ML estimates (not calculations):

a film of crystalline TaN on amorphous HfSiO4, interfacial oxygen 4.5 nm⁻² was studied in ML-r2SCAN meta-GGA (remark: a learned potential made the glass), where its unrelaxed work of separation equals 2.05 J/m².
V_Ba^0 in BaPdP (space group P-62m) (at the Ba-rich extreme) was studied in ML-r2SCAN meta-GGA, where its formation energy equals 3.44 eV.
Within ML-r2SCAN+rVV10 with HSE06 band edges, the Pt3Sn(111)–LaPO4(001) interface is found to have an electron barrier of 3.88 eV.
Cs2TiMn3Fe6O18 (space group P-1) (temp. 300 K) was studied in ML-r2SCAN+U, where its isotopically pure lattice thermal conductivity equals 6.9 W/(m K).
ReAg2Bi3Cl15 (space group C2/m) was studied in ML-r2SCAN+rVV10, where its shear modulus equals 8.3 GPa.
LiGaHf2N4 (space group Pc) was studied in ML-HSE06 hybrid DFT, where its predicted band gap equals 3.70 eV.
Within ML-r2SCAN+rVV10, non-crystalline indium-antimony-tellurium-selenium (8 at.% In, 30 at.% Sb, 23 at.% Te and 39 at.% Se) (remark: a learned potential made the glass) is found to have a density of 5.51 g/cm³.
Pa10Rh2Se11S2 (space group P-43m) was studied in ML-r2SCAN meta-GGA, where its formation energy equals -1.55 eV per atom.
Sc3AsN4 (space group C2/m) was studied in ML-r2SCAN meta-GGA, where its shear modulus equals 128 GPa.
A (10-10) slab of In2GaSi14Au7 (space group P63/m) (from the bulk band edges) was studied in ML-HSE06 hybrid DFT, where its ionization energy equals 4.90 eV.
Ta4CoN4 (space group I4/m) was studied in ML-r2SCAN meta-GGA, where its phonon-limited resistivity at 300 K equals 59 μΩ cm.
A (100) slab of La3NO3 (space group Pnma) was studied in ML-r2SCAN+D4, where its ionization energy equals 3.37 eV.
P21/c La2SiO5(100) deposited on Pm-3m LuAlO3(110) was studied in ML-r2SCAN+rVV10 with HSE06 band edges, where its valence offset (film less substrate) equals -0.20 eV.
Within ML-r2SCAN+rVV10, Cs2MgNp2Se6 (space group P-1) is found to have a predicted band gap of 1.02 eV.
A (010) slab of Sr2Sc2O5 (space group Ima2) was studied in ML-r2SCAN+rVV10, where its surface energy equals 1.40 J/m².
Ti4AlSb (space group C2/m) was studied in ML-r2SCAN meta-GGA, where its plasma frequency equals 2.53 eV.
Ba9Ni8P12Ru6W2 (space group Pnma) was studied in ML-r2SCAN meta-GGA (remark: without LO-TO splitting), where its highest zone-center phonon equals 426 cm⁻¹.
Within ML-r2SCAN+rVV10, Pb(111) on B-ended TiB2(0001) (aluminium diboride structure) (remark: this method failed a lab check) is found to have a work of separation of 2.09 J/m².
Ba0.5Pb0.5SnO3/Ba0.5Pb0.5TiO3 on SmScO3(001) was studied in an ML model of a dielectric-dependent hybrid with spin–orbit coupling (remark: this method failed a lab check), where its hole barrier from the first layer into the second equals -0.74 eV.
Na2H (space group P-3m1) was studied in ML-r2SCAN meta-GGA, where its plasma energy in r2SCAN equals 4.33 eV.
non-crystalline Al-W-O (cation ratio Al:W = 57:43) was studied in ML-r2SCAN with HSE06's shift (remark: a learned potential made the glass; this method failed a lab check), where its predicted Tauc gap equals 4.32 eV.
Within ML-r2SCAN meta-GGA, a (001) slab of CsSc2ZrSe2 (space group P4/mmm) is found to have a work function of 1.70 eV.
Within ML-r2SCAN meta-GGA, ScNi on InAlP2(001) is found to have an interface energy of -0.91 J/m².
Within ML-r2SCAN+rVV10, amorphous Al67Fe21Ti12 oxide (remark: a learned potential made the glass) is found to have a density of 3.66 g/cm³.